Surrogate-model predictions for materials that may not exist (not calculations).

[ML-r²SCAN+rVV10] MgSn₄Te₅ (space group R3̄m, #166): reflectance at a wavelength of 650 nm = 65.8 %
[ML-r²SCAN+rVV10] Al₂BiCd₂P₃Sb₂Sn₂ (space group P23, #195): phonon cutoff frequency = 394 cm-1
[ML-r²SCAN] BaMg₆Sr₅ (space group Cmmm, #65): formation enthalpy with spin-orbit coupling = -0.05 eV/atom
[ML-r²SCAN+rVV10] EuI₆Tl₃ (space group C2, #5): energy of cohesion = 2.77 eV/atom
[ML-r²SCAN+rVV10] Ag₃CsDy₂Se₅ (space group Cmcm, #63): effective electron mass in the c direction = 0.34 m0
[ML-r²SCAN] Mg₃Sr₄Zn (space group P4/mmm, #123): optical absorption per unit volume of a small spherical particle in water between 400 and 700 nm = 34.5 μm²/μm³
[ML-r²SCAN] Ni₃W₄Zr₂ (space group P3̄m1, #164): E = 210 GPa
[ML-r²SCAN shifted to the HSE06 gap+SOC] ClF₃Tc (space group Cmmm, #65): optical anisotropy Δn in the long-wavelength limit = 0.44
[ML-r²SCAN+rVV10] Cs₂Gd₂HgMgS₆ (space group Cmcm, #63): hole DOS mass mdh = 2.44 m0
[ML-r²SCAN] INpO₈P₂ (space group P1̄, #2), at 300 K: wavenumber below which vibrational modes carry 90% of the heat current = 231 cm-1
[ML-r²SCAN] Pd5Pb (space group R-3m): vibrational Helmholtz free energy at 298 K = -48 meV per atom
[ML-r²SCAN+SOC] Al₂Br₇Ga₂ScSr₆Te₈ (space group P2₁, #4): valence-band spin-splitting strength αv = 0.1848 eV Å